{"formula": "NaBaSnTaO6", "sg": "P4/nmm", "xc": "ML-r2SCAN meta-GGA", "bulk modulus B_0 [GPa]": 172}
{"formula": "MnTi3S4O2", "sg": "P-31c", "case": "(11-24)-oriented surface", "xc": "ML-r2SCAN+D4", "work function φ [eV]": 4.79}
{"formula": "BaSiAs2O8", "sg": "C2/m", "case": "(001)-oriented surface, from the bulk band edges", "xc": "ML-r2SCAN meta-GGA", "VBM depth below vacuum [eV]": 4.42}
{"formula": "SrB2O4", "sg": "R-3c", "xc": "ML-r2SCAN meta-GGA", "optical permittivity ε_opt": 2.54}
{"formula": "Pd16Ni5Ga7Zn2Ba", "sg": "C222", "xc": "ML-r2SCAN meta-GGA", "intraband plasma frequency [eV]": 3.03}
{"formula": "TcTl3F7", "sg": "Cm", "xc": "ML-r2SCAN+rVV10", "shear modulus [GPa]": 10.4}
{"formula": "B4(P2Se6)3", "sg": "P-1", "case": "(001) surface, from the bulk band edges", "xc": "ML-HSE06 hybrid DFT", "VBM depth below vacuum [eV]": 6.15}
{"formula": "Ga", "sg": "Fm-3m", "case": "isolated Al impurity", "xc": "ML-r2SCAN meta-GGA", "ΔH_sol (elemental solute reference) [eV]": 0.20}
{"formula": "NiTeS2", "sg": "P21", "xc": "ML-r2SCAN+rVV10", "predicted band gap E_g [eV]": 0.47}
{"formula": "In0.25Al0.75P0.4375Sb0.5625/GaSb on GaSb(001)", "xc": "ML-HSE06 + spin-orbit coupling", "remark": "this method failed a lab check", "conduction band lineup (GaSb measured from In0.25Al0.75P0.4375Sb0.5625) [eV]": -0.08}
{"formula": "Ga3Cd3KBr14", "sg": "Cm", "xc": "ML-r2SCAN+rVV10", "electron effective mass [m_0]": 0.62}
{"formula": "AlxGa1−xAs (x = 0.5625)/InxAl1−xP (x = 0.3125) interface on AlP(110)", "xc": "ML-HSE06 + spin-orbit coupling", "remark": "this method failed a lab check", "conduction band lineup (In0.3125Al0.6875P measured from Al0.5625Ga0.4375As) [eV]": -0.18}
{"formula": "Ca3ZnSe4", "sg": "P-43m", "case": "at 300 K", "xc": "ML-r2SCAN+rVV10", "lattice thermal conductivity κ_l in the absence of isotopic disorder [W/(m·K)]": 3.08}
{"formula": "GaNbHfAs", "sg": "P-3m1", "case": "(01-13)-oriented surface", "xc": "ML-r2SCAN meta-GGA", "r2SCAN-calculated adsorption energy E_ads for CO [eV]": -2.17}
{"formula": "RuMnLaC2", "sg": "I-4m2", "case": "(310)-oriented surface", "xc": "ML-r2SCAN meta-GGA", "specific surface energy [J/m2]": 1.55}
{"formula": "SnO2", "sg": "Pmmn", "case": "(001) surface", "xc": "ML-r2SCAN meta-GGA", "VBM depth below vacuum [eV]": 8.19}
{"formula": "ZrGeSi2", "sg": "P4/nmm", "case": "(100)-oriented surface", "xc": "ML-RPBE", "DFT-RPBE H2O adsorption energy [eV]": -0.68}
{"formula": "Tl3In2Se10H5", "sg": "Pmn2_1", "case": "(210)-oriented surface", "xc": "ML-r2SCAN+rVV10", "VBM depth below vacuum [eV]": 5.33}
{"formula": "Ti6BiPb17O36", "sg": "P1", "xc": "ML-r2SCAN+rVV10", "electron effective mass [m_0]": 4.4}
{"formula": "amorphous 50SiO2–45BaO–5MgO (mol%)", "xc": "ML-r2SCAN+rVV10", "remark": "a learned potential made the glass", "E_form [eV/atom]": -3.18}
{"formula": "TlVCu2As2S7", "sg": "P21", "xc": "ML-r2SCAN meta-GGA", "static k value": 13.3}
{"formula": "amorphous 86.6HfO2-10.3TiO2-3.1In2O3 (mol%)", "xc": "ML-r2SCAN meta-GGA", "remark": "a learned potential made the glass", "static dielectric constant ε_0": 19.8}
{"formula": "Au8Ru2Al6MnMg5", "sg": "P1", "xc": "ML-r2SCAN meta-GGA", "bulk modulus B_0 [GPa]": 117}
{"formula": "Ga5Mn2Zr", "sg": "P6_3/mmc", "case": "(10-11)-oriented surface", "xc": "ML-r2SCAN meta-GGA", "work function φ [eV]": 4.34}